## RbVO2(SO4) (P2_12_12_1, no. 19)
ML-r²SCAN results
formation energy from the elements: -2.07 eV/atom

## TiWFe4MnSi (I4_1md, no. 109)
ML-r²SCAN results
formation energy from the elements: -0.12 eV/atom